Learned estimates of DFT results for known or invented materials:

Formula & Symmetry & Functional & AU \\
\hline
EuRh2Ga3 & Cmcm, No. 63 & ML-r2SCAN & 1.11 \\
Ti5Mg4Ir & P4/mmm, No. 123 & ML-r2SCAN & 2.50 \\